Estimates, from a fitted model

Columns: ML-estimated modulus of rigidity [GPa]; ML-estimated bulk modulus K [GPa]; ML-estimated coefficient of linear thermal expansion [10⁻⁶/K]; ML-estimated melting temperature T_m [K]
B2Ca3Ge3O12, 61 127 7.7 1735
Co2PtO4 [Pnma], 62 193 9.3 1659
BiCl3O9, 12.1 24.8 32.4 499
Ce0.5Sr0.5, 9.3 15.8 17.6 1046
Ba2Bi2S3O2, 23.3 43.0 16.0 1332
Mn5Fe0.73P0.27B2, 111 167 12.1 1643
Ti2.9Al0.1Pt1.1C1.8, 107 209 8.6 2253
HoRh2SiC, 83 182 9.3 1999
La2Au3Cu9P7, 44.1 104 14.7 1302
Na6Ce3Cd6Sb10, 17.6 37.3 21.4 1089
Mn2Pt, 77 128 14.0 1835
Hf2Ni3Si4 [Cmce], 97 178 9.9 1796
Al1.03Pt2.97, 92 251 10.3 1815
Sr3Al2Si3, 34.7 52 13.4 1400
ZrFe1.9Co0.1, 71 144 10.3 1862
B2Co2Er [Cmmm], 103 147 8.9 1934
Ru0.04Os0.96, 269 404 5.1 3179
Co2O, 45.2 163 12.2 1550
Ca0.2Sr0.8SO4 [Cmcm], 26.1 56 16.8 1234
Al3Ni, 66 113 14.4 1269
Ti6AuSiGa4, 74 134 11.5 1632
Ba0.98Ru0.04Fe3.96Sb12.08, 54 91 13.4 1167
Li2.31Nb0.69, 10.9 28.4 26.9 715
Cu4C, 52 138 13.9 1202